Tm-Pd-In compound TmPd₂In₄ [Pnma] by ML-r²SCAN (remark: 4f levels left out) => predicted band gap E_g 0.0 eV
amorphous SiO2/HfO2 with an oxide layer of 75% Sr and 25% Ti by ML-r²SCAN (remark: a learned potential made the glass; this method failed a lab check; the HfO2 is largely crystalline) => V_th shift -0.92 V
TcSeS [P6₃mc], technetium vacancy (VTc) by ML-HSE (remark: further charges may be stable) => E(0/−1) - E_VBM 0.5 eV
monolayer ZrS2 on PtTe by ML-r2SCAN+rVV10 with HSE06 band edges (remark: this method failed a lab check) => Schottky barrier to the conduction band 0.3 eV
La₅O₄Se₂F₂ [R3̄m] by ML-r²SCAN => ΔH_f -3.6 eV per atom
platinum fluoride (PtF₄) [Fdd2], sulfur replacing fluorine (SF) by ML-HSE (remark: further charges may be stable) => E(+1/0) - E_VBM 0.8 eV
BaSrPdO3 [C2/m] by ML-r²SCAN => total (electronic + ionic) dielectric constant 15
Ce₂NdAl₄Sn₈Mo₆ [Cmm2], (111) surface by ML-RPBE => RPBE ΔE_ads(*S) -2.1 eV
Cu₂I₃F₁₃ [P1̄], (101) surface by ML-r²SCAN => ionisation energy 7.5 eV
P2/c InTaO4(010) on Fm-3m NaF(100) by ML-r2SCAN+rVV10 (remark: this method failed a lab check) => work of separation 0.6 J/m²
Ni6O [P-31c], O migration by the interstitial mechanism, path: the easiest by ML-r2SCAN on a learned potential's paths => migration energy ΔE_m 1.3 eV
TlS6F2 [P-1], (012) surface, from the bulk band edges by ML-r2SCAN+rVV10 => ionisation energy 5.8 eV